Estimated by a model fitted to DFT

a film of orthorhombic Fe3Al2Si4(001) on hexagonal thulium(10-10) was studied in ML-estimated r²SCAN+rVV10, where its W_sep equals 3.7 J/m2. Within ML-estimated r²SCAN+rVV10, a film of tetragonal BaNb4O6(001) on tetragonal dihafnium silicide (001) is found to have a W_sep of 2.92 J/m2. Within ML-estimated r²SCAN+rVV10, P-6m2 WC(10-10) on Fddd Ag2SO4(111) (remark: this method failed a lab check: work of separation) is found to have a W_sep of 1.26 J/m2. a film of cubic ZrRh3(110) on B2 ErMg(110) was studied in ML-estimated r²SCAN+rVV10, where its W_sep equals 4.41 J/m2.